Machine-learning estimates for known or invented materials (not first-principles results):

Calculations on MoOF4 (I4, No. 79) with ML-r2SCAN+rVV10 yield a mh* along c of 9.6 m₀.

Calculations on Cs3OCl (Pnma, No. 62) with ML-r2SCAN+rVV10 yield a mh* along c of 11.0 m₀.

With ML-DFT (r2SCAN), we obtain for ScTlC2S2O2 (Pm, No. 6) a mh* along c of 1.60 m₀.

Calculations on HfSnSe4 (P2/c, No. 13) with ML-r2SCAN+rVV10 yield a mh* along c of 0.52 m₀.

With ML-DFT (r2SCAN), we obtain for Y9InSi3S21 (R3, No. 146) a mh* along c of 5.2 m₀.

Calculations on RbIn2H7C2O6 (P21/m) with ML-r2SCAN+rVV10 yield a mh* along c of 6.7 m₀.

Calculations on Rb2Mg(TeO3)2 (R-3m, No. 166) with ML-DFT (r2SCAN) yield a mh* along c of 9.3 m₀.

With ML-DFT (r2SCAN), we obtain for KBa3Mn4O12 (P-1, No. 2) a mh* along c of 5.9 m₀.

With ML-r2SCAN+rVV10, we obtain for C2H8Mn2N2S2 (Pbca) a mh* along c of 4.3 m₀.

With ML-r2SCAN+rVV10, we obtain for Ca(PF6)2 (P-4m2, No. 115) a mh* along c of 9.4 m₀.

Calculations on Sr3CaNb2O9 (P21/c, No. 14) with ML-DFT (r2SCAN) yield a mh* along c of 7.3 m₀.

Calculations on ordered Sn1.5Ge0.5O3 (R3, No. 146) with ML-DFT (r2SCAN) yield a mh* along c of 1.15 m₀.

Calculations on Mn2V2MoRuO12 (P212121, No. 19) with ML-r2SCAN+U yield a mh* along c of 8.8 m₀.

Calculations on Zr3SbO8 (Fdd2, No. 43) with ML-DFT (r2SCAN) yield a mh* along c of 5.8 m₀.

Calculations on Ra2SnS4 (I4/mmm) with ML-r2SCAN+rVV10 yield a mh* along c of 1.60 m₀.

With ML-r2SCAN+rVV10, we obtain for Li3H8C3N4F2 (C2/c, No. 15) a mh* along c of 4.4 m₀.